Properties predicted by machine learning for materials that may not exist.

Calculations on the InGaSb (In fraction 0.1875)–MgSeTe (Te fraction 0.5625) heterointerface, (001) orientation, at the in-plane lattice constant of ZnTe with ML-HSE06 + spin-orbit coupling (remark: this method failed a lab check) yield a hole barrier from the first layer into the second of 1.7 eV.